Learned estimates of DFT results for known or invented materials (not calculations):

CaF2O4Sb2Sn (P21), at 300 K by ML-r²SCAN => isochoric heat capacity 2.02 MJ/(m³ K)
Ag8CuP16Pd7Sr12 (P-3m1) by ML-r²SCAN => Young's modulus 94 GPa